Estimates for ideal, clean interfaces

Formula & Theory & Remark & Interface separation energy [J m-2] \\
\hline
Pm-3n Mo3Si(110) on Fd-3m NdMg2(110) & estimated r²SCAN+rVV10 & - & 3.32 \\
P-3m1 Sc2C(01-11) on I-42d AgGaS2(110) & estimated r²SCAN+rVV10 & this method failed a lab check: work of separation & 2.18 \\
Rh (111) with a Nb$_5$N$_6$ (0001) overlayer & estimated r²SCAN+rVV10 & - & 2.74 \\
Co$_2$MnSi (111) with an YPt$_3$ (100) overlayer & estimated r²SCAN+rVV10 & - & 4.29 \\
FePt (101) with a PdTe$_2$ (0001) overlayer & estimated r²SCAN+rVV10 & - & 1.85 \\
Pt (111) with a Tc (10$\bar{1}$0) overlayer & estimated r²SCAN+rVV10 & - & 5.08 \\
ZrSi$_2$ (021) with a ScGe (010) overlayer & estimated r²SCAN+rVV10 & - & 1.97 \\
KErS$_2$ (0001) with a RbDyS$_2$ (11$\bar{2}$0) overlayer & estimated r²SCAN+rVV10 & - & 0.48 \\